Estimates for ideal, clean interfaces

## NiB(111) grown on K2MgH4(001)
ML-r²SCAN+rVV10 results
remark: this method failed a lab check: work of separation
work per unit area to separate the interface into two free surfaces: 0.67 J/m2

## La(111)/baddeleyite-type HfO2(001) stack
ML-r²SCAN+rVV10 results
remark: this method failed a lab check: a work of adhesion's change between two substrates
reversible work per unit area to separate the interface into two free surfaces: 1.99 J/m2

## Ni3Sn4(20-1) grown on AlInP2(100) [zincblende (110)]
ML-r²SCAN+rVV10 results
remark: this method failed a lab check: work of separation
work per unit area to separate the interface into two free surfaces: 1.42 J/m2

## Ag(100) grown on Mo3Ga(111)
ML-r²SCAN+rVV10 results
work per unit area to separate the interface into two free surfaces: 2.68 J/m2

## P4/nmm ZrSiSe(001) on Fd-3m Bi2Ir2O7(100)
ML-r²SCAN+rVV10 results
work per unit area to separate the interface into two free surfaces: 0.68 J/m2

## TaS2(0001) grown on Zr3Al3C5(0001)
ML-r²SCAN+rVV10 results
work per unit area to separate the interface into two free surfaces: 2.97 J/m2

## Zr5Te4(110) grown on Si(100)
ML-r²SCAN+rVV10 results
remark: this method failed a lab check: work of separation
work per unit area to separate the interface into two free surfaces: 1.44 J/m2

## P21/c ZnAs2(100) on I4/mmm BaO2(001)
ML-r²SCAN+rVV10 results
work per unit area to separate the interface into two free surfaces: 1.08 J/m2